Machine-learning estimates, not calculations

We ran surrogate r2SCAN on migration of the W interstitial in 3C-carborundum in F-43m, #216 (doubly positive) and found that its migration barrier is 1.99 eV.

When an interstitial Ni atom next to an interstitial vanadium atom in monoclinic hafnium(IV) oxide is calculated with ML-predicted HSE06, the binding energy (positive if they attract) (Fermi level at mid-gap) is -0.18 eV.

We ran surrogate HSE06 on a Be_Al-Be_Al pair in α-aluminum(III) oxide (remark: shallow levels aren't counted) and found that its transition level above valence band (-1/-2) is 2.05 eV.